amorphous Sr0.8Ta0.2O1.46Ba0.16 on GaN by ML-r2SCAN with hybrid band edges (remark: a learned potential made the glass; this method failed a lab check) => CBO (Sr0.8Ta0.2O1.46Ba0.16 − GaN) 1.40 eV
a-S0.29Ge0.28Se0.22Ga0.21 by ML-r2SCAN+D3 (remark: a learned potential made the glass) => ΔE_f -0.34 eV per atom
LiCl(001) with a V(110) overlayer by ML-r2SCAN+rVV10 (remark: this method failed a lab check) => work of separation 0.47 J m⁻²
a-Bi0.4As0.26S0.22Te0.12 by ML-r2SCAN+rVV10 (remark: a learned potential made the glass) => energy of formation -0.10 eV per atom
interface between Sn3Ti and amorphous HfO2 by ML-r2SCAN (remark: a learned potential made the glass; this method failed a lab check) => eWF 3.96 eV
interface between crystalline VWN2 and amorphous Al2O3 by ML-r2SCAN (remark: a learned potential made the glass; this method failed a lab check) => eWF 3.79 eV
Cu2GaSn in #2 by ML-r2SCAN => electron-phonon resistivity at 300 K 10.7 μΩ cm
Ca2CdAsP in Cmc21, (130) surface by ML-r2SCAN => ionization potential 3.68 eV
orthorhombic BaAg2(011)/monoclinic LaTaO4(100) junction by ML-r2SCAN+rVV10 (remark: this method failed a lab check) => work of separation 0.93 J m⁻²
SbSc2Se in #194, (10-10) facet by ML-r2SCAN => r2SCAN-calculated adsorption energy E_ads for NH2 -1.54 eV
Cr(110) on BaWO4(001) (scheelite structure) by ML-r2SCAN+rVV10 with HSE06 band edges => electron Schottky barrier 1.50 eV
MoO6ScSn in #102 by ML-HSE06 => electronic contribution to the dielectric constant 5.06
RhAs on SiGe(001) by ML-r2SCAN with HSE06 band edges (remark: this method failed a lab check) => electron Schottky barrier 0.77 eV
GaGe2MgSr in #119 by ML-r2SCAN => formation energy per atom -0.41 eV per atom
rhombohedral KLaO2(0001)/cubic Ba2MgWO6(100), fit 3 by ML-r2SCAN+rVV10 with HSE06 band edges => VBO (KLaO2 − Ba2MgWO6) 1.56 eV
amorphous silicon aluminum oxynitride (Al/(Si+Al) = 0.45, N/(N+O) = 0.2) by ML-r2SCAN (remark: a learned potential made the glass) => estimated energy gap including band tails 3.73 eV